A fitted model's guesses for known or invented materials (not first-principles results).

In0.25Al0.75Sb/Al0.375Ga0.625Sb on AlSb(001); ML-HSE06+SOC (remark: this method failed a lab check); electron barrier from the first layer into the second -0.27 eV
junction between In0.6875Ga0.3125As0.625P0.375 and In0.375Al0.625As, coherently strained to (001)-oriented InP; ML-HSE06+SOC (remark: this method failed a lab check); electron barrier from the first layer into the second 0.62 eV
junction between Ge and Si0.28125Ge0.71875, coherently strained to (001)-oriented Si; ML-HSE06+SOC (remark: this method failed a lab check); electron barrier from the first layer into the second -0.13 eV
junction between Al0.375Ga0.625N and Cd0.125Zn0.875O, coherently strained to (0001)-oriented GaN; ML-HSE06+SOC (remark: this method failed a lab check); electron barrier from the first layer into the second -1.13 eV
Si0.46875Ge0.5Sn0.03125/ZnS0.0625Se0.375Te0.5625 on Ge(110); ML-HSE06+SOC (remark: this method failed a lab check); electron barrier from the first layer into the second 0.44 eV
junction between In0.3125Ga0.6875As and Al0.25Ga0.75As0.1875P0.8125, coherently strained to (001)-oriented GaAs; ML-HSE06+SOC (remark: this method failed a lab check); electron barrier from the first layer into the second 0.36 eV
junction between GaAs and In0.5Ga0.5As0.125P0.875, coherently strained to (110)-oriented GaAs; ML-HSE06+SOC (remark: this method failed a lab check); electron barrier from the first layer into the second 0.12 eV
junction between In0.3125Ga0.6875As and In0.125Al0.375Ga0.5As0.8125Sb0.1875, coherently strained to (001)-oriented GaAs; ML-HSE06+SOC (remark: this method failed a lab check); electron barrier from the first layer into the second 0.55 eV
junction between In0.8125Al0.1875As and GaAs0.5Sb0.5, coherently strained to (001)-oriented In0.9375Ga0.0625P; ML-HSE06+SOC (remark: this method failed a lab check); electron barrier from the first layer into the second 0.41 eV
junction between Al0.0625Ga0.9375N and Mg0.3125Zn0.6875O, coherently strained to (0001)-oriented In0.1875Ga0.8125N; ML-HSE06+SOC (remark: this method failed a lab check); electron barrier from the first layer into the second 0.05 eV
junction between In0.625Ga0.375Sb and In0.5Ga0.5As, coherently strained to (110)-oriented InAs; ML-HSE06+SOC (remark: this method failed a lab check); electron barrier from the first layer into the second -0.84 eV
junction between InAs and Al0.875Ga0.125As0.3125Sb0.6875, coherently strained to (001)-oriented InP; ML-HSE06+SOC (remark: this method failed a lab check); electron barrier from the first layer into the second 1.11 eV
junction between AlAs0.5P0.5 and In0.625Al0.1875Ga0.1875As0.1875P0.8125, coherently strained to (001)-oriented Al0.1875Ga0.8125P; ML-HSE06+SOC (remark: this method failed a lab check); electron barrier from the first layer into the second 0.23 eV
junction between AlSb and In0.4375Al0.5625Sb, coherently strained to (001)-oriented GaSb; ML-HSE06+SOC (remark: this method failed a lab check); electron barrier from the first layer into the second -0.03 eV
junction between GaAs and Si0.125Ge0.875, coherently strained to (110)-oriented Si0.03125Ge0.96875; ML-HSE06+SOC (remark: this method failed a lab check); electron barrier from the first layer into the second -0.02 eV
In0.125Al0.875As/AlAs on Ge(001); ML-HSE06+SOC (remark: this method failed a lab check); electron barrier from the first layer into the second -0.07 eV
junction between Hg0.3125Zn0.6875S and In0.3125Ga0.6875P, coherently strained to (001)-oriented GaAs; ML-HSE06+SOC (remark: this method failed a lab check); electron barrier from the first layer into the second 0.66 eV
junction between In0.125Al0.875P and Al0.1875Ga0.8125As0.25P0.75, coherently strained to (001)-oriented GaAs; ML-HSE06+SOC (remark: this method failed a lab check); electron barrier from the first layer into the second 0.30 eV
Si0.59375Ge0.40625/Si0.65625Ge0.34375 on Si0.75Ge0.25(110); ML-HSE06+SOC (remark: this method failed a lab check); electron barrier from the first layer into the second -0.02 eV
junction between MgS0.5Se0.5 and AlP, coherently strained to (110)-oriented ZnS0.1875Se0.8125; ML-HSE06+SOC (remark: this method failed a lab check); electron barrier from the first layer into the second -0.41 eV
In0.0625Al0.9375As/Si0.8125Ge0.1875 on Si0.75Ge0.25(001); ML-HSE06+SOC (remark: this method failed a lab check); electron barrier from the first layer into the second -0.17 eV
junction between ZnTe and In0.375Al0.625As0.875Sb0.125, coherently strained to (001)-oriented InAs; ML-HSE06+SOC (remark: this method failed a lab check); electron barrier from the first layer into the second -0.81 eV
In0.375Ga0.625As/Al0.125Ga0.875As on GaAs(001); ML-HSE06+SOC (remark: this method failed a lab check); electron barrier from the first layer into the second 0.41 eV
junction between GaAs0.5P0.4375Sb0.0625 and In0.25Ga0.75As0.4375P0.5625, coherently strained to (110)-oriented AlP0.6875Sb0.3125; ML-HSE06+SOC (remark: this method failed a lab check); electron barrier from the first layer into the second -0.07 eV